Properties predicted by machine learning for real and hypothetical materials (not simulated directly):

At the ML-HSE06+SOC level, In0.5625Ga0.4375As/In0.3125Al0.6875As on InP(001) (remark: this method failed a lab check) shows a VBM of the first layer relative to the second layer of 0.3 eV.
At the ML-HSE06+SOC level, Al0.0625Ga0.9375As0.875P0.125/GaAs0.6875P0.3125 on GaAs(001) (remark: this method failed a lab check) shows a VBM of the first layer relative to the second layer of 0.0 eV.
At the ML-HSE06+SOC level, an InAs₁₋ₓPₓ (x = 0.3125)/InₓGa₁₋ₓAs (x = 0.125) heterostructure, coherently strained to (001)-oriented GaAs (remark: this method failed a lab check) shows a VBM of the first layer relative to the second layer of 0.1 eV.
At the ML-HSE06+SOC level, a GaP₁₋ₓSbₓ (x = 0.375)/InₓAl₁₋ₓP (x = 0.3125) heterostructure, coherently strained to (001)-oriented AlAs (remark: this method failed a lab check) shows a VBM of the first layer relative to the second layer of 1.0 eV.
According to ML-HSE06+SOC, Si0.15625Ge0.84375/Si0.1875Ge0.8125 on Ge(110) (remark: this method failed a lab check) has a VBM of the first layer relative to the second layer of 0.0 eV.
According to ML-HSE06+SOC, an InₓGa₁₋ₓAs (x = 0.875)/In₀.₆₈₇₅Al₀.₂₅Ga₀.₀₆₂₅As₀.₉₃₇₅P₀.₀₆₂₅ heterostructure, coherently strained to (110)-oriented Ge (remark: this method failed a lab check) has a VBM of the first layer relative to the second layer of 0.2 eV.
At the ML-HSE06+SOC level, a ZnₓCd₁₋ₓSe (x = 0.5625)/Zn₀.₄₃₇₅Cd₀.₀₆₂₅Mg₀.₅Se heterostructure, coherently strained to (001)-oriented InP (remark: this method failed a lab check) shows a VBM of the first layer relative to the second layer of 0.4 eV.
At the ML-HSE06+SOC level, an AlAs₀.₁₂₅P₀.₃₁₂₅Sb₀.₅₆₂₅/In₀.₆₈₇₅Ga₀.₃₁₂₅As₀.₅₆₂₅Sb₀.₄₃₇₅ heterostructure, coherently strained to (001)-oriented ZnTe (remark: this method failed a lab check) shows a VBM of the first layer relative to the second layer of -0.4 eV.
At the ML-HSE06+SOC level, an aluminum antimonide/magnesium telluride heterostructure, coherently strained to (001)-oriented GaSb (remark: this method failed a lab check) shows a VBM of the first layer relative to the second layer of 1.2 eV.
At the ML-HSE06+SOC level, In0.125Ga0.875As0.1875Sb0.8125/In0.8125Ga0.1875As on GaAs(110) (remark: this method failed a lab check) shows a VBM of the first layer relative to the second layer of 0.7 eV.
At the ML-HSE06+SOC level, a GaAs₁₋ₓSbₓ (x = 0.9375)/InₓGa₁₋ₓSb (x = 0.1875) heterostructure, coherently strained to (001)-oriented InAs (remark: this method failed a lab check) shows a VBM of the first layer relative to the second layer of -0.1 eV.
At the ML-HSE06+SOC level, In0.5Al0.25Ga0.25As/Zn0.5625Mg0.4375S0.4375Te0.5625 on InP(001) (remark: this method failed a lab check) shows a VBM of the first layer relative to the second layer of 0.5 eV.
According to ML-HSE06+SOC, an InₓGa₁₋ₓP (x = 0.375)/In₀.₃₁₂₅Al₀.₆₈₇₅As₀.₁₂₅P₀.₈₇₅ heterostructure, coherently strained to (110)-oriented Ge (remark: this method failed a lab check) has a VBM of the first layer relative to the second layer of 0.3 eV.
At the ML-HSE06+SOC level, an InₓAl₁₋ₓAs (x = 0.3125)/In₀.₂₅Al₀.₆₂₅Ga₀.₁₂₅As heterostructure, coherently strained to (110)-oriented GaAs (remark: this method failed a lab check) shows a VBM of the first layer relative to the second layer of 0.0 eV.
According to ML-HSE06+SOC, a HgₓZn₁₋ₓSe (x = 0.3125)/InₓGa₁₋ₓAs (x = 0.625) heterostructure, coherently strained to (001)-oriented InP (remark: this method failed a lab check) has a VBM of the first layer relative to the second layer of -0.5 eV.
According to ML-HSE06+SOC, In0.5625Ga0.4375As0.3125Sb0.6875/In0.25Al0.75As0.1875Sb0.8125 on InP(001) (remark: this method failed a lab check) has a VBM of the first layer relative to the second layer of 0.3 eV.